ML estimates for materials that may not exist (not first-principles results).

When amorphous (TiO$_{2}$)$_{0.597}$(Al$_{2}$O$_{3}$)$_{0.299}$(ZrO$_{2}$)$_{0.104}$ is calculated with ML-r2SCAN+rVV10 (remark: a learned potential made the glass), the energy of formation is -3.3 eV atom⁻¹. We ran ML-r2SCAN and PBEsol+U on Li$_{3}$Y$_{12}$PO$_{19}$ (P2$_{1}$/m, no. 11) and found that its total (electronic + ionic) dielectric constant is 18. When Ca$_{2}$Ga$_{2}$O$_{5}$ (R3m, no. 160) is calculated with ML-DD-RSH-CAM with spin-orbit coupling, the predicted VBM–CBM gap is 5.4 eV. We ran ML-DFT-r2SCAN on the (20-1) surface of Mg2NiGe2 (C2/m) and found that its γ$_{surf}$ is 0.8 J/m². We ran an ML model of a dielectric-dependent hybrid with spin–orbit coupling on the β-Lu$_{2}$O$_{3}$/β-Al$_{1.25}$Ga$_{0.75}$O$_{3}$ interface grown on β-Ga$_{2}$O$_{3}$(010) (remark: this method failed a lab check) and found that its conduction band discontinuity ΔE$_{c}$ (positive if higher in β-Al$_{1.25}$Ga$_{0.75}$O$_{3}$) is -0.3 eV. We ran ML-DFT-r2SCAN on GdYV$_{2}$O$_{8}$ (P2/m, no. 10) (remark: without LO-TO splitting) and found that its highest phonon wavenumber at q = 0 (without LO–TO splitting) is 922 cm-1. When monolayer PdS2 on NbS2 is calculated with ML-r2SCAN+rVV10, the unrelaxed work of adhesion is 0.3 J/m². We ran ML-RPBE on a (11$\bar{2}$0)-oriented surface of BaBeO$_{2}$ (R$\bar{3}$c, no. 167) and found that its RPBE ΔE$_{ads}$(*C) is 4.5 eV.